Machine-learning estimates, not calculations

We ran ML-predicted HSE06 on a Sn atom occupying a Ga site paired with a K atom at an interstitial site in zinc-blende GaAs (F-43m) (remark: shallow levels aren't counted) and found that its (+2/0) level measured from the valence band maximum is 1.25 eV. We ran ML-HSE06 on As substituting for Hf directly beside Ti substituting for Hf in Hf0.5Zr0.5O2 in hafnia's polar orthorhombic form, with Hf and Zr in alternate (001) planes (remark: shallow levels aren't counted) and found that its transition level for +2/+1 relative to the VBM is 0.51 eV. We ran estimated HSE06 on the Li_Be-F_i pair in wurtzite BeO (remark: shallow levels aren't counted) and found that its (+1/0) level measured from the valence band maximum is 0.24 eV. When the V_Sn-Cl_i complex in rutile SnO2 (P42/mnm) is calculated with ML-HSE06 (remark: shallow levels aren't counted), the energy of the -1/-2 transition above the valence band top is 2.04 eV.